However they are worded, all statements below give machine-learned estimates of the named method's results, not calculations or measurements. Some random noise has been added.

For a system consisting of a W–Cr defect pair (W_Ge–Crᵢ) in zinc-blende SiGe (an ordered alloy), the ML-predicted HSE06 pairing energy (neutral pair from neutral constituents, energy cost of separating the pair) is 2.2 eV.
The ML-predicted HSE06 pairing energy (isolated defects minus complex) for neutral pair from neutral constituents for Ga replacing Ge paired with Hf at an interstitial site (Ga_Ge–Hf_i) in zinc-blende SiGe (ordered alloy structure) is 1.16 eV.
The table lists the ML-predicted r²SCAN dopant segregation energy (best interface site relative to the semiconductor interior, negative if the interface is preferred) for an interface between a-Y0.6B0.4O1.5 and Si(001) containing the As-on-Si substitution (remark: an idealized interface; a learned potential made the glass) as about -0.4 eV.
In the case of the Zn_Si substitutional defect at the Si(001) face beneath a layer of Lu (hcp) (remark: an idealized interface), the segregation energy from ML-predicted r²SCAN is about -2.0 eV.
In the case of a zirconium–vacancy defect pair (Zr_i–V_Se) in 2H-tungsten diselenide, the pairing energy for neutral pair from neutral constituents (positive means attraction) from ML-predicted HSE06 is 2.81 eV.
Entry for interstitial Mn next to interstitial Zn in alpha-SnO (P4/nmm): ML-predicted HSE06 binding energy of the complex for neutral defects (positive if bound) = 0.10 eV.
